All values below are estimates from a machine-learned model of what the named method would give, not calculations or measurements. Some random noise has been added.

For a layer of copper(111) on a substrate of corundum-type indium oxide (0001) with a sheet density of 1.3e15 chlorine atoms per cm² sandwiched between them (remark: this method failed a lab check: a work of adhesion's change between two substrates), we find the surrogate r²SCAN+rVV10 relaxed work of separation (impurity left on the energetically preferred surface) to be 0.6 J/m^2.
With surrogate r²SCAN+rVV10, the relaxed work of separation (cost per unit area of detaching the film, with the impurity on the more favourable face) for lead(111) on V-terminated vanadium aluminum carbide (0001) with 1.2e15 sulfur atoms per square centimetre where the two meet (remark: this method has passed no lab check, and failed one on pairs that react) is 0.6 J/m^2.
Q: What is the surrogate HSE06 pair binding energy for neutral defects (positive = bound) for Mg on Si's site next to Sb on O's site in α-quartz SiO2 (P3221)? A: 5.5 eV.
Result for the interface between rhodium(001) and zinc gallate (001) containing 13.0 hydrogen atoms per square nanometre (remark: not checked against measurements), surrogate r2SCAN level, impurity-modified work of separation: 0.4 J/m^2.
